Q: What does ML-HSE06 with spin–orbit coupling give for the GaSb0.875As0.125/Ga0.875In0.125Sb heterojunction grown on InAs0.5625Sb0.4375(110) (remark: this method failed a lab check)?
A: The electron barrier from the first layer into the second is 0.2 eV.